A fitted model's guesses (not first-principles results).

We ran ML-hybrid DFT (HSE06) on Sn on In's site in InAl7N8 [Cm] (remark: further charges may be stable) and found that its E(0/+) - E_VBM is 4.24 eV. When Cu3Ag28O8F19 [Pmc21] is calculated with ML-hybrid DFT (HSE06), the estimated E_gap is 0.99 eV.